Machine-learning estimates, not calculations

compound  method  remark  W_sep [J m⁻²]
fcc Ni (110) covered by cubic Ti₂C (100)  ML-r2SCAN+rVV10  -  4
413 MAX phase AlTi₄N₃ (0001) covered by cubic TiC (100)  ML-r2SCAN+rVV10  -  4.4
Fm-3m Pt(100) on I4/mcm Ta2Ni(110)  ML-r2SCAN+rVV10  -  6.2
Fddd TiSi2(001) on Fm-3m Co(110)  ML-r2SCAN+rVV10  -  4.3
rhombohedral TlBiS₂ (0001) covered by hexagonal LiPd (0001)  ML-r2SCAN+rVV10  this method failed a lab check: work of separation  0.6
perovskite KMgH₃ (110) covered by orthorhombic HfGeTe₄ (010)  ML-r2SCAN+rVV10  -  0.5
P-3m1 ZrS2(0001) on P42/mnm SnO2(101)  ML-r2SCAN+rVV10  -  0.3
bcc Na (111) covered by hexagonal Co (0001)  ML-r2SCAN+rVV10  -  1.5
trigonal Er₂O₂Se (0001) covered by monoclinic Hf₂Te (100)  ML-r2SCAN+rVV10  this method failed a lab check: work of separation  1.5
tetragonal TiAlN₂ (001) [rock salt (100)] covered by hexagonal YGa₂ (11-20)  ML-r2SCAN+rVV10  -  1.8
cubic DyH₂ (111) covered by tetragonal Nb₂₁S₈ (100)  ML-r2SCAN+rVV10  -  1.9
Ag(111) on V-ended SrVO3(001) (cubic perovskite structure)  ML-r2SCAN+rVV10  this method has passed no lab check, and failed one on pairs that react  1
tetragonal Cu₂ZnSiTe₄ (110) covered by cubic LaSn₃ (110)  ML-r2SCAN+rVV10  this method failed a lab check: work of separation  1.1
Cmce Ga(100) on P63/mmc CuS(0001)  ML-r2SCAN+rVV10  -  1.2
B2 TiTc (111) covered by MAX-phase Ti₂AlN (0001)  ML-r2SCAN+rVV10  -  4.8
B2 TiRe (110) covered by hexagonal Hf₅Si₃ (10-10)  ML-r2SCAN+rVV10  -  5.3
orthorhombic CrB (010) covered by cubic VN (100)  ML-r2SCAN+rVV10  -  5.6
fcc Ag (100) covered by hexagonal Ru (10-10)  ML-r2SCAN+rVV10  -  3
AlB2-type ThNi₂ (10-11) covered by orthorhombic Pd₇Se₄ (110)  ML-r2SCAN+rVV10  -  3.2
Co (0001)/Sr-terminated SrMoO₃ (001) interface  ML-r2SCAN+rVV10  this method has passed no lab check, and failed one on pairs that react  1.4
Pnnm PtGe2(110) on Im-3m V(100)  ML-r2SCAN+rVV10  -  3.6
Rh (001)/Y₂Si₂O₇ (111) interface  ML-r2SCAN+rVV10  this method failed a lab check: a work of adhesion's change between two substrates  1.1
cubic AlAs (110) covered by cubic Cu₃TaS₄ (110)  ML-r2SCAN+rVV10  -  0.9
orthorhombic K₂S₃ (100) covered by marcasite-type NiSb₂ (010)  ML-r2SCAN+rVV10  this method failed a lab check: work of separation  0.5